Surrogate-model predictions

Within ML-HSE06, the Fe_Ti-Lu_Ti complex in anatase TiO2 (remark: shallow levels aren't counted) is found to have a thermodynamic 0/-1 level above the valence band of 1.24 eV.

Within surrogate HSE06, a single C interstitial paired with Na on the Be sublattice at nearest-neighbour distance in wurtzite BeO in P63mc is found to have a stabilization energy of the pair in Na_Be(-1) + C_i(+4) → Na_Be–C_i(+3) of 3.54 eV.

The Be_Ga-P_As pair in zinc-blende GaAs was studied in ML-HSE06, where its binding energy (positive if they attract) (between neutral defects) equals -0.01 eV.

Within surrogate HSE06, As on N's site next to In on Al's site in wurtzite AlN in P63mc is found to have a charge-conserving binding energy for As_N(+1) + In_Al(0) → As_N–In_Al(+1) of 0.05 eV.

Within ML-estimated HSE06, the H interstitial with an extra Si atom between lattice sites as its nearest neighbour in silicon is found to have a binding energy (positive if they attract) (H_i(+1) + Si_i(0) → H_i–Si_i(+1)) of 2.53 eV.

The P_Hf-W_Hf complex in polar orthorhombic HfO2 was studied in ML-predicted HSE06, where its neutral complex dissociation energy equals 0.43 eV.

Ca on Sn's site next to Mo on Sn's site in rutile SnO2 in P42/mnm was studied in ML-HSE06, where its fixed-charge binding energy (q = +1) equals 1.54 eV.

Within ML-predicted HSE06, one N atom in place of a host O atom in the first coordination shell of Mn at an interstitial site in fluorite CeO2 is found to have a complex binding energy for total charge +3 of 1.35 eV.

Vacancy-mediated Se diffusion in HfSiO4 in I41/amd (zircon-type, on O's site, paired with a vacancy of O, charge 0) was studied in surrogate r2SCAN, where its migration barrier equals 4.27 eV.

Within ML-HSE06, N on Ge's site next to Se on Ge's site in germanium is found to have a binding energy (positive if they attract) (N_Ge(-1) + Se_Ge(+2) → N_Ge–Se_Ge(+1)) of 1.97 eV.

Substitutional Be on the Ga sublattice paired with interstitial Ni in wurtzite GaN was studied in surrogate HSE06, where its fixed-charge binding energy (q = +1) equals 2.08 eV.

Within ML-HSE06, a vacancy left by a missing Si atom adjacent to Al substituting for Si in zinc-blende SiGe (an ordered alloy) is found to have a binding energy (positive if they attract) (Al_Si(-1) + v_Si(-2) → Al_Si–v_Si(-3)) of -0.34 eV.